## MnBa3Sb2O9 (#164)
ML-r2SCAN+U results
zero point energy: 53.5 meV/atom

## ReCs2F6 (#225)
ML-r2SCAN+rVV10 results
zero point energy: 41.7 meV/atom

## CaSeHI (#186)
ML-r2SCAN+rVV10 results
zero point energy: 61.1 meV/atom

## CH4MoN2O4 (#13)
ML-DFT-r2SCAN results
zero point energy: 178 meV/atom

## NiMgLi3O2F3 (#10)
ML-DFT-r2SCAN results
zero point energy: 64.4 meV/atom

## Sr2CeSbO6 (C2/m)
ML-r2SCAN+U results
zero point energy: 54.3 meV/atom

## La3Y4Nb4Rh (Pmma)
ML-DFT-r2SCAN results
zero point energy: 21.0 meV/atom

## Cr2B25 (#118)
ML-DFT-r2SCAN results
zero point energy: 123 meV/atom

## HfZnCu3As2P (I4/mmm)
ML-r2SCAN+rVV10 results
zero point energy: 29.5 meV/atom

## MgFe9O25 (#39)
ML-r2SCAN+U results
zero point energy: 72.6 meV/atom

## SmPtF7 (P21/c)
ML-DFT-r2SCAN results
zero point energy: 53.6 meV/atom

## GaAuO2 (#166)
ML-DFT-r2SCAN results
zero point energy: 60.3 meV/atom

## Ca3Rb2Te3Se (#63)
ML-DFT-r2SCAN results
zero point energy: 20.1 meV/atom

## Rb4P2O7 (#33)
ML-DFT-r2SCAN results
zero point energy: 69.6 meV/atom

## Li2CdGeS4 (Pna21)
ML-DFT-r2SCAN results
zero point energy: 44.7 meV/atom

## CuGeSe3 (#11)
ML-r2SCAN+rVV10 results
zero point energy: 28.2 meV/atom

## VAcO4 (#14)
ML-DFT-r2SCAN results
zero point energy: 67.3 meV/atom

## YBa2SbO6 (#1)
ML-DFT-r2SCAN results
zero point energy: 54.7 meV/atom

## KVNiSbO7 (P312)
ML-DFT-r2SCAN results
zero point energy: 69.5 meV/atom

## CaAgSbO4 (Cmcm)
ML-DFT-r2SCAN results
zero point energy: 57.8 meV/atom

## CrSiO3 (#148)
ML-r2SCAN+rVV10 results
zero point energy: 92 meV/atom

## W6Mo2FeAl3Rb4O32 (#8)
ML-r2SCAN+U results
zero point energy: 70.9 meV/atom

## SnSrO2 (#6)
ML-DFT-r2SCAN results
zero point energy: 46.2 meV/atom

## Co3B7O13Br (#161)
ML-r2SCAN+U results
zero point energy: 114 meV/atom